These notes report only estimates from a machine-learned model of what the named methods would give, not calculations or measurements. Some random noise has been added.

For the pair binding energy of the N-on-O substitution next to H occupying one O site in quartz-type GeO2 (remark: all defects neutral), ML-estimated HSE06 yields 1.3 eV.
This section concerns substitutional In at the junction of PtIn2 and Ge(001) (remark: an idealized interface), whose segregation energy per atom (most stable interface position minus a position inside the semiconductor) in ML-estimated r2SCAN is about -0.9 eV.
Our ML-estimated HSE06 estimate of the binding energy (separated minus paired, all defects neutral) for a complex of Ni at an interstitial site and the Pd_i defect at nearest-neighbour separation in silicon is about 0.6 eV.
As for the Cu(001)-on-TiSi-ended Mn5Si3-type Ti5Si3(10-11) interface carrying 0.16 ML of O (remark: not checked against measurements), the relaxed work of separation (impurity left on the energetically preferred surface) with ML-estimated r2SCAN comes out at 2.2 J/m2.
The short answer is that the ML-estimated r2SCAN work of adhesion (energy per area to part the interface into relaxed surfaces, leaving the impurity where the energy is lower) for an overlayer of Pb(111) on B-ended VB2(0001) (aluminium diboride structure) with O at 0.57 monolayer coverage at the buried interface (remark: not checked against measurements) is about 1.0 J/m2.
The short answer is that the ML-estimated HSE06 neutral binding energy (referenced to the two isolated neutral defects, positive if pairing is favoured) for a pair of adjacent defects in zinc-blende ZnTe comprising substitutional Sb on the Te site and Au at a site normally held by Zn is 0.65 eV.
